Surrogate-model predictions

θ-Al2O3 (C2/m), P on O's site next to S on O's site | estimated HSE06 | binding energy (positive if they attract) (P_O(+3) + S_O(+2) → P_O–S_O(+5)) -0.42 eV
monoclinic HfO2 (P21/c), interstitial Li next to an O interstitial | ML-estimated HSE06 (remark: shallow levels aren't counted) | ε(+1/-1) measured down from the conduction band edge 3.57 eV